ML-r2SCAN+rVV10 shifted to the HSE06 gap predicts that Na8Ge2Te (Pc) has a refractive index at 589 nm for light polarized along c of 3.50. ML-r2SCAN+rVV10 predicts that K4ZnP2 (R-3m) has an estimated direct band gap deformation potential ∂Eg,dir/∂ln V of -2.55 eV. ML-r2SCAN shifted to the HSE06 gap+SOC predicts that SrBi2O7B2 (P6_3/m) has a coefficient of direct absorption for 589 nm light of 0.0 per μm. ML-DFT-r2SCAN gives Ti5Ra3Ba2B10O30 (P1) an absolute infrared intensity of the most intense band of 7241 km/mol. ML-r2SCAN+rVV10 shifted to the HSE06 gap gives La7CaS16Br16 (C2/m) a refractive index at 589 nm for light polarized along c of 2.17. ML-DFT-r2SCAN gives In2Pd2ZnBa (P-3m1) a ρ0λ product of 14.8 ×10⁻¹⁶ Ω m². ML-DFT-r2SCAN gives AlTeBr (P2_1/c) a r2SCAN Eg w/o SOC of 3.17 eV. ML-DFT-r2SCAN predicts that AgAsS2 (C2/c) has an elastic stiffness C66 of 13.0 GPa. ML-DFT-r2SCAN gives Ti5Ir6Zn (Immm) an imaginary part of the interband dielectric function at 1.5 eV of 24.0. ML-DFT-r2SCAN predicts that SnNi3Ca2 (P6_3/mmc) has an imaginary part of the interband dielectric function at 1.25 eV of 25.9. ML-r2SCAN+U gives NiSr3O4 (R-3c) a D_calc of 5.28 g cm⁻³. ML-DFT-r2SCAN predicts that AuPt7SnMn (P-6m2) has an imaginary part of the interband dielectric function at 1.5 eV of 30.4.